{"compound": "Eu2HfO5", "space_group": "Pnma", "system": "Sc incorporated on the Hf sublattice (Sc_{Hf}), in the growth that favours it most", "method": "ML-r2SCAN with HSE06 band edges", "remark": "further charges may be stable", "formation energy for EF in the middle of the band gap [eV]": 0.44}
{"compound": "Hf2NbGe2 (211)", "space_group": "P4/mbm", "method": "ML-DFT-r2SCAN", "work function Φ [eV]": 4.06}
{"compound": "monolayer MoSSe (S side down)/Mo(111)", "method": "ML-r2SCAN+rVV10", "work of separation without relaxation [J/m2]": 2.41}
{"compound": "B-type pentoxide-structured Ta2O5(111) with a NiAl(110) overlayer", "method": "ML-r2SCAN+rVV10", "remark": "this method failed a lab check", "work of separation (WoS) [J/m2]": 0.91}